Output of a DFT surrogate for materials that may not exist (not calculations):

Crystal  Space group  Case  Theory  Remark  Result
orthorhombic Hf₂BaO₅  Cmce  potassium replacing barium  ML-r²SCAN with HSE06 band edges  further charges may be stable  transition level above valence band (0/-1) 1.04 eV
monoclinic SrSiS₃  C2/m  sulfur on the strontium site, in the growth regime where the defect forms most readily  ML-r²SCAN with HSE06 band edges  further charges may be stable  formation energy with Fermi level in mid gap 0.96 eV
Cs2SiCl5F  I4mm  -  ML-r²SCAN+rVV10  -  energy of formation -2.17 eV/atom
trigonal Sn₂ScSr₃O₉  P3̄m1  -  ML-DFT-r2SCAN  -  bulk modulus 153 GPa